Estimates for ideal, clean interfaces

P63/mmc Ti2GaC(0001) on Fm-3m NaCl(100) / ML-estimated r2SCAN+rVV10 (remark: this method failed a lab check: work of separation) / work of separation 0.65 J/m²
monoclinic Hf₂Te (001)/B2 HoHg (100) interface / ML-estimated r2SCAN+rVV10 / work of separation 1.93 J/m²
P63/mmc V2AlC(0001) on Pm-3m Ti3InN(100) / ML-estimated r2SCAN+rVV10 / work of separation 4.26 J/m²
MgTiO₃ (0001) (ilmenite type) with a Hf (0001) overlayer / ML-estimated r2SCAN+rVV10 (remark: this method failed a lab check: a work of adhesion's change between two substrates) / work of separation 2.24 J/m²
tetragonal Nb₅Si₃ (101)/TaN (101̄0) [P6̄2m] interface / ML-estimated r2SCAN+rVV10 / work of separation 4.76 J/m²
trirutile-type Bi₂MgO₆ (110)/tetragonal BaTe₂ (112) interface / ML-estimated r2SCAN+rVV10 / work of separation 1.73 J/m²
Pb(111) on Zr-ended SrZrO3(010) (orthorhombic perovskite structure) / ML-estimated r2SCAN+rVV10 (remark: this method failed a lab check: a work of adhesion's change between two substrates) / work of separation 0.62 J/m²
Fm-3m Co(111) on Fm-3m PtIn2(110) / ML-estimated r2SCAN+rVV10 / work of separation 2.7 J/m²